| Compound | Space group | System | Method | Remark | Result |
|---|---|---|---|---|---|
| Mg2MnPt3 | Cmmm | (041) surface | ML-r²SCAN+rVV10 | - | work function 4.18 eV |
| CaB3Se5(SeH) | No. 33 | (100) surface plane | ML-r²SCAN | - | surface formation energy 0.27 J m⁻² |
| ZnNi7Ta16O48 | No. 2 | - | ML-r²SCAN+U | - | modulus of rigidity 96 GPa |
| V3Ir/Si(110), with F segregation | - | - | ML-r²SCAN with HSE06 band edges | this method failed a lab check | electron Schottky barrier 0.53 eV |